Surrogate-model predictions

CsCl-type LiTl(110) covered by fluorite-type praseodymium dihydride (111); surrogate r²SCAN+rVV10; work of separation: 1.05 J/m²
Pnma TiSi(001) on P63/mcm Mn5Ge3(10-10); surrogate r²SCAN+rVV10; work of separation: 2.23 J/m²
orthorhombic Ag2BaSnSe4(001) covered by rhombohedral sodium bifluoride (11-20); surrogate r²SCAN+rVV10; work of separation: 0.32 J/m²
gold(001) deposited on magnesium carbonate (10−14); surrogate r²SCAN+rVV10 (remark: this method failed a lab check: a work of adhesion's change between two substrates); work of separation: 0.45 J/m²
tetragonal dihafnium silicide (211) covered by α-Pt2Si(101); surrogate r²SCAN+rVV10; work of separation: 3.52 J/m²
cubic carbon(111) covered by tantalum nitride (10-10) (P-62m); surrogate r²SCAN+rVV10 (remark: this method failed a lab check: work of separation); work of separation: 4.98 J/m²
tetragonal Mn2Au(001) covered by tetragonal titanium diantimonide (101); surrogate r²SCAN+rVV10; work of separation: 2.41 J/m²
cubic NbRuSb(100) covered by tetragonal SrTiN2(001); surrogate r²SCAN+rVV10; work of separation: 1.21 J/m²